Estimates from a network trained on simulations for possibly hypothetical materials.

1. GaP(110) [F-43m]/Al₄C₃(0001) [R-3m] interface: ML-r²SCAN+rVV10 (remark: this method failed a lab check) ideal work of separation 0.49 J/m^2
2. Au(100) [Fm-3m]/Ba₃P₄(110) [Fdd2] interface, fit 3: ML-r²SCAN+rVV10 (remark: this method failed a lab check) ideal work of separation 1.37 J/m^2